Machine-learning estimates for possibly hypothetical materials (not calculations)

* a-Ge<sub>0.11</sub>Si<sub>0.09</sub>Sb<sub>0.19</sub>Se<sub>0.61</sub>: an ML model of a learned potential ρ<sub>mass</sub> 4.36 g/cc
* amorphous Ge21As11Se68: an ML model of a learned potential ρ<sub>mass</sub> 3.97 g/cc
* amorphous Y39Si33Sc22Al6 oxide: an ML model of a learned potential ρ<sub>mass</sub> 3.91 g/cc
* amorphous As21Si79: an ML model of a learned potential ρ<sub>mass</sub> 3.83 g/cc
* a-Ga<sub>0.28</sub>Ge<sub>0.24</sub>Se<sub>0.4</sub>S<sub>0.08</sub>: an ML model of a learned potential ρ<sub>mass</sub> 4.54 g/cc
* a-Ge<sub>0.23</sub>Sb<sub>0.16</sub>Se<sub>0.61</sub>: an ML model of a learned potential ρ<sub>mass</sub> 4.58 g/cc
* a-Si<sub>0.82</sub>Ta<sub>0.18</sub>O<sub>2.09</sub>: an ML model of a learned potential ρ<sub>mass</sub> 3.07 g/cc
* a-Ge<sub>0.12</sub>As<sub>0.1</sub>Te<sub>0.78</sub>: an ML model of a learned potential ρ<sub>mass</sub> 5.46 g/cc
* amorphous Sb56Mg27Al17 oxide: an ML model of a learned potential ρ<sub>mass</sub> 4.13 g/cc
* amorphous Al69Mg14La11Si6 oxide: an ML model of a learned potential ρ<sub>mass</sub> 3.38 g/cc
* a-SiTiLaO<sub>x</sub>N<sub>y</sub> (Si:Ti:La = 63:24:13, O:N = 71:29): an ML model of a learned potential ρ<sub>mass</sub> 3.49 g/cc
* a-Si<sub>0.53</sub>Mg<sub>0.26</sub>Al<sub>0.21</sub>O<sub>1.635</sub>: an ML model of a learned potential ρ<sub>mass</sub> 2.50 g/cc
* a-Ge<sub>0.24</sub>As<sub>0.08</sub>S<sub>0.68</sub>: an ML model of a learned potential ρ<sub>mass</sub> 2.46 g/cc
* a-Ge<sub>0.14</sub>Sb<sub>0.3</sub>Te<sub>0.13</sub>Se<sub>0.43</sub>: an ML model of a learned potential ρ<sub>mass</sub> 5.14 g/cc
* a-SiYO<sub>x</sub>N<sub>y</sub> (Si:Y = 77:23, O:N = 64:36): an ML model of a learned potential ρ<sub>mass</sub> 3.29 g/cc
* amorphous As53Sr43La4 oxide: an ML model of a learned potential ρ<sub>mass</sub> 4.23 g/cc